La2IrAu (Amm2, #38), (001)-oriented surface by ML-r²SCAN -> workfunction 2.43 eV
Bi2MnRuO6 (R3, #146) by ML-r2SCAN+U -> incompressibility 96 GPa
Ga–Si–As–Te–Se glass (7 at.% Ga, 9 at.% Si, 35 at.% As, 10 at.% Te and 39 at.% Se) by ML-HSE06 (remark: a learned potential made the glass) -> estimated band gap Eg excluding band-tail states 1.99 eV
AgGaS2 (C2/c, #15), (010)-oriented surface, from the bulk band edges by ML-HSE06 -> ionisation energy 6.39 eV
MgAl6In3Pd5Rh9 (C2/m), (11-1) surface by ML-r²SCAN -> workfunction 4.38 eV
P4/nmm BiOBr(001) on P63mc ZnO(0001)B, fit 2 by ML-r2SCAN+rVV10 (remark: this method failed a lab check) -> work of separation per unit area 0.54 J/m²
Sr6Bi2AsS (P21/c, #14), (10-1)-oriented surface by ML-r2SCAN+rVV10 -> E_surf 0.60 J/m²
Cs2Li5Cd3P3O14 (P4122) by ML-DD-r2SCANH with spin-orbit coupling -> estimated band gap Eg 6.49 eV